Machine-learning estimates, not calculations

| formula | space group | case | method | result |
|---|---|---|---|---|
| HfO2 | Pca21 | Se on O's site next to interstitial O | ML-predicted HSE06 | binding energy (positive if they attract) (Se_O(+2) + O_i(0) → Se_O–O_i(+2)) 2 eV |
| zinc-blende GaAs | F-43m | vacancy of As next to interstitial Cr | estimated HSE06 | binding energy (positive if they attract) (v_As(0) + Cr_i(+1) → v_As–Cr_i(+1)) 1.72 eV |
| diamond cubic Si | Fd-3m | O on Si's site next to interstitial Cl | surrogate HSE06 | binding energy (positive if they attract) (O_Si(0) + Cl_i(0) → O_Si–Cl_i(0)) 2.49 eV |
| monoclinic InGaZnO4 | P2/m | As_{Zn}-Cd_{Ga}, alloy with ordered site occupancy | ML-predicted HSE06 | binding energy (positive if they attract) (As_Zn(+3) + Cd_Ga(-1) → As_Zn–Cd_Ga(+2)) 1.16 eV |
| alpha-quartz SiO2 | P3221 | K_{i}-Li_{i} | ML-estimated HSE06 | binding energy (positive if they attract) (between neutral defects) 3.83 eV |
| 2H-WSe2 | P63/mmc | Fe_{W}-Te_{Se} | surrogate HSE06 | binding energy (positive if they attract) (Fe_W(0) + Te_Se(0) → Fe_W–Te_Se(0)) 0.05 eV |
| wurtzite BeO | P63mc | Cu_{Be}-Na_{Be} | surrogate HSE06 | binding energy (positive if they attract) (between neutral defects) 0.79 eV |
| 4H-SiC | - | P_{C}-Sn_{C} | ML-predicted HSE06 | binding energy (positive if they attract) (P_C(+1) + Sn_C(0) → P_C–Sn_C(+1)) -0.23 eV |